Surrogate-model predictions

At the ML-predicted r2SCAN+rVV10 level, the HfMo2(100)/CaMg2As2(0001) interface (remark: this method failed a lab check: work of separation) shows a work of separation of 2.4 J m-2.
At the ML-predicted r2SCAN+rVV10 level, the Nb3Te(110)/MgB2(10-11) interface shows a work of separation of 4.1 J m-2.
At the ML-predicted r2SCAN+rVV10 level, the Ag2GeO3(001)/KMgH3(110) interface shows a work of separation of 1.8 J m-2.
According to ML-predicted r2SCAN+rVV10, the Ni(100)/TaAs2(20-1) interface has a work of separation of 3.3 J m-2.
At the ML-predicted r2SCAN+rVV10 level, the Ag2SiO3(010)/WS2(0001) interface shows a work of separation of 0.4 J m-2.
According to ML-predicted r2SCAN+rVV10, Y(0001) on MgGa2O4(001) (spinel structure) (remark: this method failed a lab check: a work of adhesion's change between two substrates) has a work of separation of 2.1 J m-2.
At the ML-predicted r2SCAN+rVV10 level, the Hf(0001)/Mo3B2(100) interface shows a work of separation of 5 J m-2.
At the ML-predicted r2SCAN+rVV10 level, the WB2(0001)/Cu(110) interface shows a work of separation of 4.1 J m-2.
According to ML-predicted r2SCAN+rVV10, Im-3m Ta(110) on P63/mmc La(0001) has a work of separation of 2.8 J m-2.
According to ML-predicted r2SCAN+rVV10, the LaRh2(111)/V3S(110) interface has a work of separation of 2.6 J m-2.
At the ML-predicted r2SCAN+rVV10 level, the CoGa(110)/Si3Ge(110) [diamond structure (100)] interface (remark: this method failed a lab check: work of separation) shows a work of separation of 2.6 J m-2.
According to ML-predicted r2SCAN+rVV10, the VH2(110)/MgPdF6(01-12) interface (remark: this method failed a lab check: work of separation) has a work of separation of 3.5 J m-2.
According to ML-predicted r2SCAN+rVV10, the BaCu2S2(100)/AgGaS2(110) interface has a work of separation of 1.1 J m-2.
At the ML-predicted r2SCAN+rVV10 level, Fm-3m TbAs(100) on P4/nmm PrOBr(001) (remark: this method failed a lab check: work of separation) shows a work of separation of 0.6 J m-2.
At the ML-predicted r2SCAN+rVV10 level, the V5Si3(101)/TiAl(110) interface shows a work of separation of 3.6 J m-2.
According to ML-predicted r2SCAN+rVV10, the LaBi(100)/NaBr(100) interface (remark: this method failed a lab check: work of separation) has a work of separation of 0.3 J m-2.
At the ML-predicted r2SCAN+rVV10 level, the MoSi2(101)/BaI2(101) interface (remark: this method failed a lab check: work of separation) shows a work of separation of 0.6 J m-2.
According to ML-predicted r2SCAN+rVV10, the Cs2Se3(110)/BaPdS2(010) interface has a work of separation of 0.4 J m-2.
At the ML-predicted r2SCAN+rVV10 level, the Sn(101)/CoSn2(110) interface shows a work of separation of 1.6 J m-2.
According to ML-predicted r2SCAN+rVV10, the HfB2(11-20)/PdGe(111) interface has a work of separation of 3.3 J m-2.
According to ML-predicted r2SCAN+rVV10, the Cr3C(011)/SrSn(111) interface has a work of separation of 2.4 J m-2.
According to ML-predicted r2SCAN+rVV10, Im-3m Mo(110) on R-3 CaSnO3(01-12) (remark: this method failed a lab check: work of separation) has a work of separation of 2.2 J m-2.
At the ML-predicted r2SCAN+rVV10 level, the MgAu(110)/Ti3Se4(10-10) interface shows a work of separation of 1.1 J m-2.
At the ML-predicted r2SCAN+rVV10 level, the FePt(100)/MoN(10-11) interface shows a work of separation of 3.4 J m-2.
At the ML-predicted r2SCAN+rVV10 level, the AgCl(100)/In4Sn3O12(001) interface shows a work of separation of 0.9 J m-2.
At the ML-predicted r2SCAN+rVV10 level, P6/mmm NdGa2(0001) on Fd-3m Si(111) (remark: this method failed a lab check: work of separation) shows a work of separation of 2.8 J m-2.
According to ML-predicted r2SCAN+rVV10, a Li(110) coating on B-terminated AlB2(0001) (remark: this method has passed no lab check, and failed one on pairs that react) has a work of separation of 3.6 J m-2.
At the ML-predicted r2SCAN+rVV10 level, the Ni2Ge(101)/TiSb2(110) interface shows a work of separation of 2.5 J m-2.
At the ML-predicted r2SCAN+rVV10 level, a Mg(0001) coating on V-terminated V2AlC(0001) (remark: this method has passed no lab check, and failed one on pairs that react) shows a work of separation of 2.7 J m-2.
At the ML-predicted r2SCAN+rVV10 level, the NdCd(110)/WS2(0001) interface (remark: this method failed a lab check: work of separation) shows a work of separation of 0.9 J m-2.
According to ML-predicted r2SCAN+rVV10, the V6Si5(110)/Si2N2O(010) interface (remark: this method failed a lab check: work of separation) has a work of separation of 2.2 J m-2.
According to ML-predicted r2SCAN+rVV10, the PtIn2(110)/KF(100) interface (remark: this method failed a lab check: work of separation) has a work of separation of 0.3 J m-2.